Machine-learning estimates, not calculations

Calculations on the complex formed by a Fe interstitial and an O vacancy in zircon (ZrSiO4) with estimated hybrid DFT (HSE06) yield a binding energy ((V_O-Fe_i)′′ formed from V_O′′ + Fe_i×, energy cost of separating the pair) of 1.61 eV. With surrogate hybrid DFT (HSE06), we obtain for the complex formed by a Ni interstitial and Ge substituting for Al in wurtzite aluminum nitride a binding energy ((Ge_Al-Ni_i)••• formed from Ge_Al• + Ni_i••, energy cost of separating the pair) of -1.43 eV.